Throughout this document, values are a machine-learned model's estimates of what the named functional would produce, not calculations or measurements. Some random noise has been added.

For reference, the ML-predicted HSE06 total binding energy (fully separated minus clustered, neutral charge states throughout) for a vacancy decorated with two Be and two Se on adjacent substitutional sites in germanium is 5.9 eV.
With the ML-predicted r2SCAN functional, the relaxed work of separation (cost per unit area of detaching the film, with the impurity on the more favourable face) for Cr(110) on TaC(110) (rock salt structure) with C at a coverage of 0.57 ML between them (remark: not checked against measurements) works out to about 4.36 J/m².
Q: What is the ML-predicted r2SCAN+rVV10 work of separation after relaxation for the Pt(111)/fluorite-type SrF2(110) interface after the addition of 4.3e14 O atoms per square centimetre (remark: this method failed a lab check: a work of adhesion's change between two substrates)? A: 0.6 J/m2.
System: an interface holding a sheet density of 1.1e15 Cl atoms per cm² between Pt(111) and MgO(110) (rock salt structure) (remark: not checked against measurements); functional: ML-predicted r2SCAN; relaxed work of separation (cost per unit area of detaching the film, with the impurity on the more favourable face): about 0.5 J/m².
In the ML-predicted r2SCAN+rVV10 description of Pd(111) on sinoite-type Si2N2O(110) with 9.9 atoms of O per square nanometre trapped beneath the film (remark: this method failed its lab check), the relaxed work of separation (impurity left on the energetically preferred surface) is about 2.1 J/m².
The ML-predicted HSE06 total binding energy for the N2Bi2V cluster in Si (Fd-3m) (remark: all defects neutral) is 8.35 eV.
The short answer is that the ML-predicted HSE06 neutral-state binding energy for Ge (Fd-3m) containing Si on a host lattice site and the Ti_i defect as nearest neighbours is 0.5 eV.
Result for Sn(100) on litharge-type SnO(001) with Cl at 0.71 monolayer coverage where the two meet (remark: this method failed a lab check: a work of adhesion's change between two substrates), ML-predicted r2SCAN+rVV10 level, relaxed work of separation (impurity left on the energetically preferred surface): 0.4 J/m².
